Within ML-r²SCAN+rVV10, Au$_3$(AsF$_6$)$_2$F$_6$ [P2$_1$/c] is found to have a mean electron mass of 18.2 m_e.